According to ML-r2SCAN+rVV10, amorphous C75H17Si8 at 2.944 g/cm³ (remark: a learned potential made the glass) has a ΔE_form of 0.48 eV atom⁻¹.

At the ML-r2SCAN+rVV10 level, amorphous Y65Ti35 oxide (remark: a learned potential made the glass) shows a density of 4.81 g cm⁻³.

At the ML-DFT (r2SCAN) level, the Ag12Te6Se(221) surface [Pm-3] shows a WF of 5.11 eV.

According to ML-r2SCAN+rVV10, the NbSe2/monolayer GaSe junction has an unrelaxed W_sep of 0.26 J m⁻².

According to ML-DFT (r2SCAN), the V_Ba (q = 0) defect in BaLi2CaCeO5 [C2] (Ba-rich) has a formation energy of 8.24 eV.

At the ML-r2SCAN with HSE06's shift level, glassy TeO2–Nb2O5–Ta2O5 (60.1 mol% TeO2, 23.1 mol% Nb2O5, 16.8 mol% Ta2O5) (remark: a learned potential made the glass; this method failed a lab check) shows a predicted Tauc band gap of 3.81 eV.

According to ML-r2SCAN+rVV10 with HSE06 band edges, the Pb_Sb defect in SbAs3Se6 [P21/m] (remark: further charges may be stable) has a trap level Et − Ev (0/-) of 0.00 eV.

According to ML-r2SCAN on a learned potential's paths, Pt interstitial migration in YbPt2Si [Pnma] (path: the easiest) has a barrier height for migration of 0.44 eV.

At the ML-r2SCAN+rVV10 level, amorphous Ga54In39Na7 oxide (remark: a learned potential made the glass) shows a modulus of elasticity of 107 GPa.

According to ML-r2SCAN+rVV10, a stack of two Ti2SbTe2 monolayers (remark: this method failed a lab check) has an interlayer separation energy of 0.382 J m⁻².

At the ML-r2SCAN+rVV10 level, a pair of La_Zn and Zn_La antisite defects in Ba2LaZnBi4 [I-4m2] (charge: 0) shows an antisite pair formation energy (nearby sites) of 1.97 eV.

According to ML-r2SCAN+rVV10, Ag3Sn(100) on a PrCd(111) substrate (remark: this method failed a lab check) has a work of interfacial separation of 2.00 J m⁻².

According to ML-hybrid DFT (HSE06), Zn7Sn8PbC8 [I-43m] has a predicted Eg of 0.00 eV.

At the ML model of a learned potential level, glassy La2O3–Al2O3–SiO2 (47.9 mol% La2O3, 17.4 mol% Al2O3, 34.7 mol% SiO2) shows a density of 4.99 g cm⁻³.

At the ML-DFT (r2SCAN) level, Lu on ZnTe(001) shows an interfacial energy of -1.53 J m⁻².

According to ML-DFT (r2SCAN), the Mo4NiSi4(110) surface [I4/m] has an E_ads of CO (r2SCAN) of -1.59 eV.

At the ML-r2SCAN on a learned potential's paths level, migration of the W vacancy in Ta14W [P42/mnm] (path: the easiest) shows a barrier height for migration of 2.86 eV.

According to ML-DFT (r2SCAN), the (114) surface of Pd2Si [I4/mmm] has a WF of 4.82 eV.

According to ML-HSE06 with spin–orbit coupling, a GaAs/AlAs0.125P0.875 heterostructure, (001) orientation, at the in-plane lattice constant of In0.25Al0.25Ga0.5As0.3125P0.6875 (remark: this method failed a lab check) has a hole barrier from GaAs into AlAs0.125P0.875 of 0.92 eV.

At the ML-r2SCAN+rVV10 with HSE06 band edges level, InN(10-10) on RbYS2(11-20), lattice match 2 shows a hole barrier from InN into RbYS2 of 0.36 eV.

At the ML-r2SCAN+rVV10 level, the ZrSiSe/monolayer HfSe2 junction shows an unrelaxed W_sep of 0.26 J m⁻².

At the ML-DFT (r2SCAN) level, ScB2 on c-BN(001) shows an interfacial energy of 3.06 J m⁻².

At the ML-DFT (r2SCAN) level, TbMg2Ta4In2 [Fm-3m] shows a G-modulus of 37.0 GPa.

At the ML-r2SCAN+rVV10 level, Fm-3m PbF2(111) on Pm-3m Ca3SnO(110) (remark: this method failed a lab check) shows a work of interfacial separation of 1.27 J m⁻².

According to ML-DFT (r2SCAN), a neutral N vacancy in In6Ga6C3N8 [R3m] (N-rich) has a formation energy of 0.40 eV.

At the ML-DFT (r2SCAN) level, glassy In2O3–WO3–B2O3 (77.1 mol% In2O3, 16.5 mol% WO3, 6.4 mol% B2O3) (remark: a learned potential made the glass) shows a static relative permittivity εr of 16.6.

According to ML-DFT (r2SCAN), CdS(10-10) with a TaN overlayer has an interfacial energy of -0.86 J m⁻².

According to ML-r2SCAN+rVV10, the Hf6SeHg(111) surface [Pm-3] has a WF of 3.68 eV.

According to ML-G0W0 with spin-orbit coupling, LiGaNb2O7 [C2] has a predicted Eg of 5.14 eV.

At the ML-DFT (r2SCAN) level, Te solute in Pd at 650 K shows a free energy of grain boundary segregation of -0.52 eV.

According to ML-r2SCAN+rVV10, CuAu(101) on Re-ended ReB2(0001) (rhenium diboride structure) (remark: this method failed a lab check) has a work of separation (WoS) of 3.64 J m⁻².

At the ML-hybrid DFT (HSE06) level, Y4Te3Se4 [C2/m] shows a predicted Eg of 2.02 eV.